## Ir(001) on RuB2(210) (ruthenium diboride structure)
ML-r2SCAN+rVV10 results
remark: this method failed a lab check
work of interfacial separation per unit area: 4.64 J/m²

## Pt(001)/MoB2(01−12) interface
ML-r2SCAN+rVV10 results
remark: this method failed a lab check
work of interfacial separation per unit area: 4.57 J/m²

## Bi(0001)/corundum-type In2O3(11−20) interface
ML-r2SCAN+rVV10 results
remark: this method failed a lab check
work of interfacial separation per unit area: 0.56 J/m²

## Ag(001)/WC-terminated W2C(110) interface
ML-r2SCAN+rVV10 results
remark: this method failed a lab check
work of interfacial separation per unit area: 2.44 J/m²

## Pd(001) on K-ended KMgF3(001) (cubic perovskite structure)
ML-r2SCAN+rVV10 results
remark: this method failed a lab check
work of interfacial separation per unit area: 0.43 J/m²

## CuZn(110)/baddeleyite-type ZrO2(001) interface
ML-r2SCAN+rVV10 results
remark: this method failed a lab check
work of interfacial separation per unit area: 0.96 J/m²

## RuAl(110) on SiO2(101) (α-cristobalite structure)
ML-r2SCAN+rVV10 results
remark: this method failed a lab check
work of interfacial separation per unit area: 0.30 J/m²

## Ga(010)/K-terminated KMgF3(001) interface
ML-r2SCAN+rVV10 results
remark: this method failed a lab check
work of interfacial separation per unit area: 0.19 J/m²

## Bi(0001)/NbO(110) interface
ML-r2SCAN+rVV10 results
remark: this method failed a lab check
work of interfacial separation per unit area: 1.62 J/m²

## K(110)/GaPO4(01−12) interface
ML-r2SCAN+rVV10 results
remark: this method failed a lab check
work of interfacial separation per unit area: 1.24 J/m²

## Pt(111)/HfC(001) interface
ML-r2SCAN+rVV10 results
remark: this method failed a lab check
work of interfacial separation per unit area: 3.48 J/m²

## Pb(001)/Li2O(110) interface
ML-r2SCAN+rVV10 results
remark: this method failed a lab check
work of interfacial separation per unit area: 0.48 J/m²

## CuZn(110) on MoSi-ended Mo5Si3(110) (W5Si3 structure)
ML-r2SCAN+rVV10 results
remark: this method failed a lab check
work of interfacial separation per unit area: 3.38 J/m²

## Ir(111)/MgWO4(−111) interface
ML-r2SCAN+rVV10 results
remark: this method failed a lab check
work of interfacial separation per unit area: 1.00 J/m²

## Bi(0001)/GaN(11−20) interface
ML-r2SCAN+rVV10 results
remark: this method failed a lab check
work of interfacial separation per unit area: 0.55 J/m²

## Pt(111)/S-terminated Ti2SC(0001) interface
ML-r2SCAN+rVV10 results
remark: this method failed a lab check
work of interfacial separation per unit area: 1.95 J/m²